In0.1875Ga0.8125As–Al0.8125Ga0.1875As heterointerface on GaAs(110) by ML-HSE06+SOC (remark: this method failed a lab check) => hole barrier from the first layer into the second 0.6 eV
In0.8125Al0.1875As–InAs0.9375Sb0.0625 heterointerface on InAs(001) by ML-HSE06+SOC (remark: this method failed a lab check) => hole barrier from the first layer into the second -0.1 eV
In0.625Ga0.375Sb–Al0.875Ga0.125Sb heterointerface on InAs(001) by ML-HSE06+SOC (remark: this method failed a lab check) => hole barrier from the first layer into the second 0.6 eV
In0.3125Ga0.6875As0.75Sb0.25–InAs0.1875P0.8125 heterointerface on In0.25Al0.75As(001) by ML-HSE06+SOC (remark: this method failed a lab check) => hole barrier from the first layer into the second 0.6 eV
Al0.25Ga0.75N–In0.1875Al0.8125N heterointerface on GaN(0001) by ML-HSE06+SOC (remark: this method failed a lab check) => hole barrier from the first layer into the second 0.1 eV
InAs–In0.1875Al0.0625Ga0.75Sb heterointerface on GaAs(001) by ML-HSE06+SOC (remark: this method failed a lab check) => hole barrier from the first layer into the second -0.8 eV
GaAs0.875P0.125–Zn0.625Cd0.375S0.0625Se0.9375 heterointerface on InP(001) by ML-HSE06+SOC (remark: this method failed a lab check) => hole barrier from the first layer into the second 0.9 eV
Zn0.1875Cd0.8125S0.0625Se0.9375–Hg0.625Zn0.375Se heterointerface on InP(110) by ML-HSE06+SOC (remark: this method failed a lab check) => hole barrier from the first layer into the second -0.4 eV
In0.0625Ga0.9375P0.125Sb0.875–AlAs0.5625Sb0.4375 heterointerface on GaSb(001) by ML-HSE06+SOC (remark: this method failed a lab check) => hole barrier from the first layer into the second 0.6 eV
In0.0625Al0.9375N–In0.0625Al0.8125Ga0.125N heterointerface on GaN(0001) by ML-HSE06+SOC (remark: this method failed a lab check) => hole barrier from the first layer into the second -0.1 eV
Si0.8125Ge0.1875/Al0.625Ga0.375As on Ge(110) by ML-HSE06+SOC (remark: this method failed a lab check) => hole barrier from the first layer into the second 0.4 eV
CdSe–In0.5625Al0.4375As0.1875Sb0.8125 heterointerface on InAs(110) by ML-HSE06+SOC (remark: this method failed a lab check) => hole barrier from the first layer into the second -1.4 eV
Hg0.125Mg0.875Se0.0625Te0.9375–Hg0.375Cd0.625Se0.5625Te0.4375 heterointerface on CdTe(001) by ML-HSE06+SOC (remark: this method failed a lab check) => hole barrier from the first layer into the second -0.5 eV
ZnSe0.9375Te0.0625–In0.1875Al0.8125As heterointerface on GaAs(110) by ML-HSE06+SOC (remark: this method failed a lab check) => hole barrier from the first layer into the second -0.5 eV
In0.375Ga0.625As0.4375Sb0.5625–ZnS0.25Se0.75 heterointerface on GaAs0.5625P0.4375(001) by ML-HSE06+SOC (remark: this method failed a lab check) => hole barrier from the first layer into the second 2.0 eV
MgS–In0.125Al0.1875Ga0.6875As heterointerface on InP(001) by ML-HSE06+SOC (remark: this method failed a lab check) => hole barrier from the first layer into the second -2.2 eV
Al0.1875Ga0.8125As–In0.3125Al0.1875Ga0.5As0.4375P0.5625 heterointerface on In0.25Al0.75As(001) by ML-HSE06+SOC (remark: this method failed a lab check) => hole barrier from the first layer into the second 0.2 eV
Si0.65625Ge0.34375–Si0.8125Ge0.1875 heterointerface on Si0.5Ge0.5(001) by ML-HSE06+SOC (remark: this method failed a lab check) => hole barrier from the first layer into the second 0.1 eV
Si0.71875Ge0.28125–Al0.25Ga0.75As0.9375P0.0625 heterointerface on Ge(001) by ML-HSE06+SOC (remark: this method failed a lab check) => hole barrier from the first layer into the second 0.2 eV
In0.125Al0.875As0.5625P0.4375–In0.3125Al0.25Ga0.4375As0.75Sb0.25 heterointerface on InP(001) by ML-HSE06+SOC (remark: this method failed a lab check) => hole barrier from the first layer into the second -0.6 eV
In0.5Al0.1875Ga0.3125As–InAs heterointerface on GaSb(001) by ML-HSE06+SOC (remark: this method failed a lab check) => hole barrier from the first layer into the second 0.1 eV
Cd0.9375Mg0.0625S–Hg0.1875Zn0.375Mg0.4375S0.4375Se0.5625 heterointerface on In0.5625Ga0.4375As(001) by ML-HSE06+SOC (remark: this method failed a lab check) => hole barrier from the first layer into the second -0.3 eV
In0.125Ga0.875As0.125Sb0.875–In0.5Ga0.5As0.9375Sb0.0625 heterointerface on InAs0.75P0.25(110) by ML-HSE06+SOC (remark: this method failed a lab check) => hole barrier from the first layer into the second 0.5 eV
In0.125Al0.875As–Al0.4375Ga0.5625As heterointerface on Ge(110) by ML-HSE06+SOC (remark: this method failed a lab check) => hole barrier from the first layer into the second -0.2 eV